ML estimates for known or invented materials (not simulated directly).

## MgHfO3 [R3c], point defect V(Mg)⁰, Mg-rich limit
ML-DFT-r2SCAN results
formation energy: 9.72 eV

## Zr [P63/mmc], dilute Al impurity
ML-DFT-r2SCAN results
enthalpy of solution from the pure element: -0.83 eV

## Li3Sc2PuS6 [C2/m], (3 1 -2)-oriented surface
ML-RPBE results
RPBE-calculated nitrogen adsorption energy ΔE_N*: 1.49 eV

## Ni(001) on InTaO4(010) (wolframite structure)
ML-r2SCAN+rVV10 results
remark: this method failed a lab check
work of separation (WoS): 1.84 J m-2

## Sc3HfFePt3Sb4 [R3m], (10-11)-oriented surface
ML-r2SCAN+rVV10 results
surface energy: 1.64 J m-2

## SrHg(100) on top of InGa3N4(010) [wurtzite (11-20)]
ML-r2SCAN+rVV10 results
remark: this method failed a lab check
work of interfacial separation: 1.61 J m-2

## ZnFe4Al8 [I4/mmm], (100) surface
ML-RPBE results
RPBE-calculated nitrogen adsorption energy ΔE_N*: -0.94 eV

## silicon-arsenic-tellurium-selenium glass (5 at.% Si, 11 at.% As, 36 at.% Te and 48 at.% Se)
an ML model of a learned potential results
ρ: 4.68 g cm⁻³

## HfCu/amorphous Al2O3 stack
ML-DFT-r2SCAN results
remark: a learned potential made the glass
W_sep (unrelaxed): 2.85 J m-2

## In3ScO6 [Cmc21], point defect Sc(i), at the defect's most favorable μ limit
ML-r2SCAN with HSE06 band edges results
remark: further charges may be stable
E_form (EF at midgap): -0.30 eV

## ErPtI [P-3m1], (0001) surface
ML-r2SCAN+rVV10 results
surface energy: 0.13 J m-2

## PbTiO3 [P4mm], vacancy-mediated Ti self-diffusion, ion charge: 3, path: the easiest
ML-HSE06 on a learned potential's paths results
diffusion energy barrier: 2.61 eV

## Si26.9Ba8.3B1.1O63.7 glass
ML-r2SCAN+rVV10 results
remark: a learned potential made the glass
ρ: 3.17 g cm⁻³

## GaP(001) covered by TiZn3
ML-DFT-r2SCAN results
γ_int: 0.44 J m-2

## GaP(001) covered by VIr
ML-r2SCAN with HSE06 band edges results
remark: this method failed a lab check
electron Schottky barrier: 1.09 eV

## RbGe3P3 [Pmc21], P on Ge's site
ML-r2SCAN+rVV10 with HSE06 band edges results
remark: further charges may be stable
ε(+/0) − Ev: 1.37 eV